ML-DFT (r2SCAN) gives tetragonal SnScMn2N (space group P4/mmm, no. 123) a formation energy per atom of -0.71 eV per atom.
ML-DFT (r2SCAN) gives orthorhombic Ni3Mg2Si3 (space group Pnma, no. 62) a formation energy per atom of -0.41 eV per atom.
ML-r2SCAN+rVV10 predicts that monoclinic Bi8Sn4Tl9Na3 (space group P2/m, no. 10) has a formation energy per atom of -0.06 eV per atom.
ML-DFT (r2SCAN) gives trigonal CdCa2K3F9 (space group P-3m1, no. 164) a formation energy per atom of -3.37 eV per atom.
ML-DFT (r2SCAN) gives Sc2TaMnGa7P3 (space group R3m) a formation energy per atom of -0.55 eV per atom.
ML-DFT-PBEsol predicts that rhombohedral Zr8In5As11 (space group R-3m, no. 166) has a formation energy per atom of -0.81 eV per atom.
ML-DFT (r2SCAN) gives BaSiP2 (space group P41212) a formation energy per atom of -0.87 eV per atom.
ML-r2SCAN+rVV10 predicts that monoclinic Sn2Bi2Se5 (space group P2_1/m, no. 11) has a formation energy per atom of -0.42 eV per atom.